Estimated by a model fitted to DFT

ML-hybrid DFT (HSE06) run on HfO2 (Pca21), Mg on Hf's site next to interstitial Fe finished: binding energy Eb (isolated defects minus complex) for neutral defects = 5.58 eV
ML-estimated hybrid DFT (HSE06) run on monoclinic zirconia (P2₁/c), Hf–Se complex (HfZr–SeO) finished: binding energy Eb (isolated defects minus complex) for neutral defects = -0.01 eV
ML-predicted hybrid DFT (HSE06) run on beta-gallium oxide, Cu–F complex (Cu_Ga–Fᵢ) (remark: shallow levels aren't counted) finished: (2+/1+) defect level above the top of the valence band = 0.24 eV
ML-estimated DFT (r2SCAN) run on zirconium silicate (I4₁/amd), interstitial Re diffusion, zircon-type, net charge 0 finished: migration barrier = 1.06 eV
surrogate hybrid DFT (HSE06) run on diamond-cubic Ge (Fd-3m), Cu on Ge's site next to Pt on Ge's site finished: binding energy Eb (isolated defects minus complex) for Cu_Ge (q = -1) + Pt_Ge (q = -1) → (Cu_Ge–Pt_Ge) (q = -2) = 1.01 eV
surrogate hybrid DFT (HSE06) run on 4H-silicon carbide, As–Mg complex (AsC–MgSi) (remark: shallow levels aren't counted) finished: (1+/0) defect level below the bottom of the conduction band = 2.63 eV
surrogate hybrid DFT (HSE06) run on gallium arsenide, Ni–Ni complex (Niᵢ–Niᵢ) finished: binding energy Eb (isolated defects minus complex) for Niᵢ (q = 0) + Niᵢ (q = +1) → (Niᵢ–Niᵢ) (q = +1) = 0.23 eV
surrogate hybrid DFT (HSE06) run on sapphire (alumina), Ge–Ta complex (GeAl–TaAl) finished: binding energy Eb (isolated defects minus complex) for Ge_Al (q = +1) + Ta_Al (q = 0) → (Ge_Al–Ta_Al) (q = +1) = 1.33 eV
estimated hybrid DFT (HSE06) run on gallium antimonide, Be–K complex (Be_Ga–Kᵢ) finished: binding energy Eb (isolated defects minus complex) for Be_Ga (q = -1) + Kᵢ (q = +1) → (Be_Ga–Kᵢ) (q = 0) = 0.27 eV
ML-predicted hybrid DFT (HSE06) run on 2H-molybdenum disulfide (P6₃/mmc), Ge–Lu complex (GeMo–LuMo) finished: binding energy Eb (isolated defects minus complex) for Ge_Mo (q = -2) + Lu_Mo (q = -1) → (Ge_Mo–Lu_Mo) (q = -3) = -0.66 eV
ML-hybrid DFT (HSE06) run on cubic diamond (carbon), Ge–Cl complex (Ge_C–Clᵢ) finished: binding energy Eb (isolated defects minus complex) for neutral defects = 0.13 eV
ML-hybrid DFT (HSE06) run on disilicon dinitride oxide (Cmc2₁), C–Be complex (C_N–Beᵢ) (remark: shallow levels aren't counted) finished: (1+/1−) defect level below the bottom of the conduction band = 1.45 eV
ML-predicted hybrid DFT (HSE06) run on silicon, B–Ga complex (BSi–GaSi) (remark: shallow levels aren't counted) finished: (1−/2−) defect level above the top of the valence band = 0.44 eV
estimated hybrid DFT (HSE06) run on alpha-quartz silica, defect pair of K substituting for Si and an interstitial vanadium atom finished: binding energy Eb (isolated defects minus complex) for K_Si (q = -2) + vanadiumᵢ (q = +2) → (K_Si–vanadiumᵢ) (q = 0) = 4.23 eV
surrogate hybrid DFT (HSE06) run on gallium nitride, Hf–Mn complex (HfGa–MnGa) finished: binding energy Eb (isolated defects minus complex) for Hf_Ga (q = +1) + Mn_Ga (q = +1) → (Hf_Ga–Mn_Ga) (q = +2) = -0.23 eV
estimated hybrid DFT (HSE06) run on alpha-quartz GeO2 (P3121), W on Ge's site next to interstitial Na finished: binding energy Eb (isolated defects minus complex) for W_Ge (q = 0) + Naᵢ (q = -1) → (W_Ge–Naᵢ) (q = -1) = 0.86 eV
surrogate hybrid DFT (HSE06) run on aluminum nitride, Mn–P complex (MnAl–PAl) finished: binding energy Eb (isolated defects minus complex) for Mn_Al (q = -1) + P_Al (q = -2) → (Mn_Al–P_Al) (q = -3) = -0.32 eV
ML-estimated DFT (r2SCAN) run on calcium fluoride (Fm-3m), interstitial Bi diffusion, fluorite-type, net charge +5 finished: migration barrier = 3.02 eV
surrogate hybrid DFT (HSE06) run on CuAu-type InGaAs₂, Be–Li complex (Beᵢ–Liᵢ), ordered arrangement of the alloy atoms finished: binding energy Eb (isolated defects minus complex) for EF = Ev + Eg/2 = -0.61 eV
surrogate hybrid DFT (HSE06) run on bixbyite In2O3 (Ia-3), Re on In's site next to Ti on In's site finished: binding energy Eb (isolated defects minus complex) for Re_In (q = +3) + Ti_In (q = +1) → (Re_In–Ti_In) (q = +4) = -0.76 eV
ML-predicted hybrid DFT (HSE06) run on zinc selenide, H–Mn complex (Hᵢ–Mnᵢ) finished: binding energy Eb (isolated defects minus complex) for neutral defects = 2.03 eV
surrogate hybrid DFT (HSE06) run on boron nitride (F-43m), Cl–H complex (Clᵢ–Hᵢ) finished: binding energy Eb (isolated defects minus complex) for Clᵢ (q = 0) + Hᵢ (q = -1) → (Clᵢ–Hᵢ) (q = -1) = 1.46 eV
ML-hybrid DFT (HSE06) run on hexagonal lanthanum oxide (P-3m1), Mn–Zn complex (MnLa–ZnLa) finished: binding energy Eb (isolated defects minus complex) for Mn_La (q = +2) + Zn_La (q = 0) → (Mn_La–Zn_La) (q = +2) = 0.55 eV
ML-predicted hybrid DFT (HSE06) run on wurtzite beryllium oxide (P6₃mc), Li–Ti complex (LiBe–TiBe) (remark: shallow levels aren't counted) finished: (0/1−) defect level below the bottom of the conduction band = 3.49 eV